According to ML-DFT (r2SCAN), the (11-20) surface of AlVGa2Ir2 (space group P-62m) has a WF of 4.60 eV. At the ML-HSE06, on the structure from r2SCAN+rVV10 level, Y2Se3S3 (space group P-1) shows an ion-clamped dielectric constant from the HSE06 hybrid functional of 6.65. At the ML-DFT (PBEsol) level, the (010) surface of Rh6InAl4Sn (space group Immm) shows a WF of 4.76 eV. At the ML-DFT (r2SCAN) level, Cd2GeO4 (space group I-42m, tetragonal) shows a ΔH_f of -1.47 eV per atom. According to ML-r2SCAN+rVV10, the tetragonal CsN3(112)/hexagonal YCuO2(10-10) interface (remark: this method failed a lab check) has an interfacial work of separation of 0.60 J/m². According to ML-r2SCAN+rVV10, NaCa7B3As8 (space group C222_1, orthorhombic) (at a temperature of 300 K) has a phonon thermal conductivity of the isotopically pure crystal of 1.51 W m⁻¹ K⁻¹. According to ML-r2SCAN with HSE06 band edges, antisite Sb on the Zn sublattice (Sb_Zn) in Ag3Zn2SbO6 (space group C2/m, monoclinic) (defect formation energy minimized over growth conditions) (remark: further charges may be stable) has a formation energy (E_F = E_g/2) of 0.87 eV. At the ML-r2SCAN+rVV10 level, amorphous Si0.77Al0.23O0.75N0.75 (remark: a learned potential made the glass) shows a formation energy per atom (E_form) of -1.98 eV per atom.